Estimated by a model fitted to DFT

ML-predicted HSE06 gives S_Si–As_Si in 4H-SiC [P63mc, hexagonal] (remark: shallow levels aren't counted) a (3+/2+) triple donor level above the valence band of 1.26 eV.
ML-HSE06 gives C on Ge's site next to Te on Ge's site in diamond-cubic Ge [Fd-3m] (remark: shallow levels aren't counted) a (2+/+) double donor level above the valence band of 0.37 eV.
surrogate HSE06 predicts that a complex of the vanadium interstitial and zirconium substituting for gallium in β-Ga2O3 [C2/m, monoclinic] (remark: shallow levels aren't counted) has a (2+/+) double donor level above the valence band of 3.49 eV.
surrogate HSE06 predicts that Mn_Ga–Be_Ga in zinc-blende GaAs (remark: shallow levels aren't counted) has a (-/2-) double acceptor level above the valence band of 0.63 eV.
ML-estimated HSE06 predicts that Cu_i–Zr_Mg in rock-salt MgO (remark: shallow levels aren't counted) has a (3+/2+) triple donor level above the valence band of 4.2 eV.
surrogate HSE06 gives H_i–Ba_Hf in ferroelectric orthorhombic HfO2 (remark: shallow levels aren't counted) a (+/-) transition level above the valence band of 1.36 eV.
ML-estimated HSE06 predicts that Re on Hf's site next to Sc on Hf's site in HfZrO4 [Pc] (an ordered alloy) (remark: shallow levels aren't counted) has a (0/-) acceptor level above the valence band of 3.89 eV.
ML-HSE06 gives Ti_Ce–In_Ce in fluorite CeO2 (remark: shallow levels aren't counted) a (+/0) donor level above the valence band of 0.86 eV.
ML-predicted HSE06 gives Na_Si–Na_Si in beta-Si3N4 (remark: shallow levels aren't counted) a (2-/3-) triple acceptor level above the valence band of 3.12 eV.
surrogate HSE06 gives Ni_i–P_La in rhombohedral perovskite LaAlO3 (remark: shallow levels aren't counted) a (3+/2+) triple donor level above the valence band of 2.73 eV.
ML-HSE06 predicts that Zr_i–Y_Zr in monoclinic ZrO2 [P21/c, monoclinic] (remark: shallow levels aren't counted) has a (-/2-) double acceptor level above the valence band of 5.15 eV.
ML-estimated HSE06 gives V_In–K_Ga in CuAu-I ordered In0.5Ga0.5As (compositionally ordered alloy) (remark: shallow levels aren't counted) a (0/-) acceptor level above the valence band of 0.23 eV.
surrogate HSE06 gives P_In–Be_In in bixbyite In2O3 [Ia-3, cubic] (remark: shallow levels aren't counted) a (2+/+) double donor level above the valence band of 0.78 eV.
ML-predicted HSE06 gives H_i–As_P in zinc-blende InP (remark: shallow levels aren't counted) a (+/-) transition level above the valence band of 1.31 eV.
ML-HSE06 gives W_Zn–Ga_Zn in zinc-blende ZnS [F-43m, cubic] (remark: shallow levels aren't counted) a (0/-) acceptor level above the valence band of 2.95 eV.
surrogate HSE06 gives Fe on Ga's site next to interstitial Ni in wurtzite GaN [P63mc] (remark: shallow levels aren't counted) a (+/0) donor level above the valence band of 1.84 eV.
surrogate HSE06 predicts that Li on Si's site next to Se on O's site in α-quartz SiO2 [P3221] (remark: shallow levels aren't counted) has a (-/3-) transition level above the valence band of 5.51 eV.
ML-estimated HSE06 gives Li on Ca's site next to interstitial N in CaF2 [Fm-3m] (remark: shallow levels aren't counted) a (0/-) acceptor level above the valence band of 4.45 eV.
estimated HSE06 predicts that Nb on Ge's site next to interstitial F in rutile GeO2 [P42/mnm] (remark: shallow levels aren't counted) has a (+/0) donor level above the valence band of 0.63 eV.
ML-predicted HSE06 gives N_i–N_Si in zinc-blende Si0.5Ge0.5 [F-43m, cubic] (compositionally ordered alloy) (remark: shallow levels aren't counted) a (0/2-) transition level above the valence band of 1.09 eV.
ML-HSE06 gives V_Sn–Li_Sn in tetragonal rutile SnO2 (remark: shallow levels aren't counted) a (-/2-) double acceptor level above the valence band of 1.83 eV.
surrogate HSE06 predicts that N_O–Cd_Ga in InGaZnO4 [P2/m, monoclinic] (compositionally ordered alloy) (remark: shallow levels aren't counted) has a (4+/3+) transition level above the valence band of 0.77 eV.
estimated HSE06 gives Cu_i–Li_Si in Si2N2O [Cmc21, orthorhombic] (remark: shallow levels aren't counted) a (+/0) donor level above the valence band of 1.13 eV.
estimated HSE06 predicts that Sn_Al–Mg_Al in 2H-AlN (remark: shallow levels aren't counted) has a (0/2-) transition level above the valence band of 4.96 eV.